# Predictions of a model fitted to DFT (not first-principles results)

We ran ML-DFT-r2SCAN on Ca3SiTh2N6 (space group C2/m, No. 12) and found that its maximum polar-mode LO frequency ω_LO is 693 1/cm.
We ran ML-r2SCAN+rVV10 on a film of hexagonal zirconium(0001) on orthorhombic chrome carbide (001) and found that its ΔΦ (Zr relative to Cr3C2) is -0.43 eV.